ML estimates (not calculations).

ML-r2SCAN+rVV10 gives amorphous Fe57B27La16 oxide (remark: a learned potential made the glass) a Young's modulus (Y) of 78 GPa.

ML-r²SCAN gives gallium phosphide (001) with a PdCu3 overlayer a specific interface energy γ_i of 0.76 J/m2.

ML-r²SCAN predicts that amorphous Zr59N29Ni12 (remark: a learned potential made the glass) has a formation energy E_f of -1.01 eV per atom.

ML-r2SCAN+rVV10 gives a-Al0.74Nb0.19Hf0.07Ox (remark: a learned potential made the glass) a formation energy E_f of -3.18 eV per atom.